Estimated by a model fitted to DFT

Crystal & Symmetry & Case & Method & Result \\
\hline
zinc-blende GaAs & F$\bar{4}$3m & Y–Cu complex ($\mathrm{Y_{Ga}}$–$\mathrm{Cu_{Ga}}$) & ML-predicted HSE06 & binding energy (Fermi energy at the valence band edge, energy released on pairing) 0.14 eV \\
ferroelectric orthorhombic HfO$_2$ & - & Mn–Na complex ($\mathrm{Mn_{i}}$–$\mathrm{Na_{Hf}}$) & ML-HSE06 & binding energy ($\mathrm{Na_{Hf}}$ (q = -3) + $\mathrm{Mn_{i}}$ (q = +2) → ($\mathrm{Na_{Hf}}$-$\mathrm{Mn_{i}}$) (q = -1), energy released on pairing) 2.06 eV \\
α-GaN & - & Se–La complex ($\mathrm{Se_{N}}$–$\mathrm{La_{Ga}}$) & ML-estimated HSE06 & binding energy (Fermi energy at mid-gap, energy released on pairing) -0.12 eV \\
4H-SiC & P63mc & Pt on C's site next to Sn on C's site & ML-estimated HSE06 & binding energy ($\mathrm{Pt_{C}}$ (q = 0) + $\mathrm{Sn_{C}}$ (q = 0) → ($\mathrm{Pt_{C}}$-$\mathrm{Sn_{C}}$) (q = 0), energy released on pairing) 0.45 eV \\
β-Ga$_2$O$_3$ & - & migration of the Mn interstitial, q=0 & estimated HSE06 & migration barrier 0.12 eV \\